Surrogate-model predictions

Compound	Theory	Remark	Work of separation per unit area [J/m²]
P63/mmc Ti2AlC(0001) on Fm-3m Mg2Si(111)	ML-r2SCAN+rVV10	this method failed a lab check: work of separation	2.18
Sb2Se3 (101) covered by PrPt2 (110)	ML-r2SCAN+rVV10	this method failed a lab check: work of separation	1.62